Within ML-r2SCAN, ZrIr3 on CdSe (0001) is found to have an interface energy of 0.64 J/m².